Estimates, from a fitted model

# ML-estimated Debye temperature [K]; ML-estimated formation enthalpy [eV/atom]
LaCo4As12 is 410, -0.41
Cr0.05Nb0.95 is 270, -0.01
Zr2Mo3Zn is 310, -0.16
Ba0.9Sr0.1Pb3 is 130, -0.47
LiY2Pt is 210, -0.73
CaPdNi is 280, -0.45
NbO0.89N0.2Br0.8 is 250, -1.93
VTi5 is 340, 0.01